# A fitted model's guesses for known or invented materials (not calculations)

compound	functional	result
beta-NH4CH2O2N	ML-r²SCAN+rVV10	electron effective mass 0.65 m0
Sb2S3(100) with a SrZrN2(10-14) overlayer	ML-r²SCAN+rVV10 with HSE06 band edges	barrier height for holes going from the film to the substrate 0.84 eV